Learned estimates of DFT results for materials that may not exist (not first-principles results).

We ran ML-r2SCAN on Ge₂As₂S₇ (#32) (300 K) and found that its κ_lat without phonon-isotope scattering is 0.82 W m-1 K-1. We ran ML-r2SCAN on Sn₁₅Pt₁₆S₁₇ (#146) (temperature: 300) and found that its isotropic average of the lattice thermal conductivity tensor at 300 K without isotopic disorder (phonon Boltzmann equation, r2SCAN meta-GGA) is 5.9 W m-1 K-1. We ran ML-r²SCAN+rVV10 on Nb₂HgF₁₂ (#5) (300 K) and found that its κ_lat without phonon-isotope scattering is 0.65 W m-1 K-1. When Mn2Nb3NiO11 (Pnnm) (at 300 K) is calculated with ML-r2SCAN, the κ_lat without phonon-isotope scattering is 4.2 W m-1 K-1. When ZnBeSe2 (P3m1) (at 300 K) is calculated with ML-r2SCAN, the κ_lat without phonon-isotope scattering is 23.7 W m-1 K-1. We ran ML-r²SCAN+rVV10 on SrPdSe (I4/mmm) (at 300 K) and found that its κ_lat without phonon-isotope scattering is 1.49 W m-1 K-1. When PdMgKF₆ (#15) (300 K) is calculated with ML-r2SCAN, the κ_lat without phonon-isotope scattering is 1.74 W m-1 K-1. We ran ML-r²SCAN+rVV10 on AgAl3P2Se2 (P-4m2) and found that its isotropic average of the lattice thermal conductivity tensor at 300 K without isotopic disorder (phonon Boltzmann equation, r2SCAN meta-GGA) is 2.77 W m-1 K-1.